Approximate values from a learned model for real and hypothetical materials (not simulated directly)

Compound, Method, Predicted band gap E_g of the first layer [eV]
In0.6875Ga0.3125As/In0.5625Al0.4375As0.3125Sb0.6875 on InP0.75Sb0.25(001), ML-HSE06 with spin–orbit coupling, 0.32
"Al₀.₃₁₂₅Ga₀.₆₈₇₅Sb/InAs₀.₅P₀.₅ interface, (001) orientation, at the in-plane lattice constant of InP", ML-HSE06 with spin–orbit coupling, 0.9